To the reader: each result here is what a machine-learned model estimates the named functional would give, not a calculation or measurement. Some random noise has been added.

ML-r2SCAN+rVV10 puts the relaxed work of separation (cost per unit area of detaching the film, with the impurity on the more favourable face) for the Pt(001)/Re-terminated rhenium diboride-type ReB2(0001) junction incorporating S impurities at 8.0e14 cm⁻² (remark: this method has passed no lab check, and failed one on pairs that react) at 1.3 J/m2.
ML-HSE06 | the complex formed by an oxygen interstitial defect and a vanadium interstitial defect in 2H-Se2W | binding energy of the complex (positive if bound) for neutral defects | 2.6 eV
System: a cluster of three Mg substituted next to a vacancy in Ge with the S interstitial attached (remark: all defects neutral); functional: ML-HSE06; binding energy of the added interstitial: about 4.66 eV.
With exchange and correlation described by ML-r2SCAN, the dopant segregation energy (best interface site relative to the semiconductor interior, negative if the interface is preferred) for the Pd_i defect at the plane of contact between LaGe (relaxed from COD 7222537) and Si(111) (remark: an idealized interface) is -1.90 eV.
Here the relaxed work of separation (impurity left on the energetically preferred surface) for a layer of Pt3Sn(111) on a substrate of litharge-type PbO(001) with B at 3.2 atoms per nm² sandwiched between them (remark: this method failed a lab check: a work of adhesion's change between two substrates) is given by ML-r2SCAN+rVV10 as about 0.5 J/m2.
Going by ML-r2SCAN+rVV10, the relaxed work of separation for an overlayer of Al3Sc(111) on anti-CdI2-type Ta2C(0001) with C at a dose of 8.3e14 cm^-2 at the buried interface (remark: this method has passed no lab check, and failed one on pairs that react) should be about 4.3 J/m2.
